monoclinic Hg₅PaN₅ in C2/m by ML-DFT-r2SCAN → mdh* 1.94 m0